Machine-learning estimates, not calculations

We ran ML-estimated r2SCAN+rVV10 on I4/mcm W5Si3(110) on P63/mmc Ru(0001) and found that its ideal work of separation is 5.1 J/m2.